These calculated values have been blurred a little, so none is exact

approximate HSE06 run on monoclinic HfO2, W substituting for Hf and the Sc-on-Hf substitution on neighbouring sites finished: defect-pair binding energy for Sc_Hf(-1) + W_Hf(+2) → Sc_Hf–W_Hf(+1) = 0.44 eV
approximate HSE06 run on alpha-Al2O3, C on Al's site next to Ge on Al's site (remark: C_Al–Ge_Al(-6) has rearranged away from the named sites; some electrons of C_Al–Ge_Al(-6) may be the host's own; C_Al–Ge_Al(-6) may not be converged; the host may rearrange around C_Al(-3); some electrons of Ge_Al(-3) may be the host's own) finished: pair binding energy at total charge -6 = 1.78 eV
approximate HSE06 run on zinc-blende SiC, interstitial H immediately neighbouring the B_Si substitutional defect finished: binding energy of the neutral pair = 4.29 eV